Q: What does ML-r²SCAN give for CoAlO3 (C2/m)?
A: The bulk modulus is 216 GPa.

Task: estimate the ML-r²SCAN with HSE06 band edges result for a Sr substitutional on Ag (SrAg) in argentous oxide (Pn-3m) (remark: further charges may be stable).
Answer: transition level above valence band (+1/0) 1.00 eV

Q: What does ML-r²SCAN+rVV10 give for GaS monolayer supported on CoSi2(111)?
A: The unrelaxed work of separation is 0.30 J/m².

Q: What does ML-r²SCAN+rVV10 with HSE06 band edges give for GaTe monolayer supported on VN(100) (remark: this method failed a lab check)?
A: The electron barrier is 0.41 eV.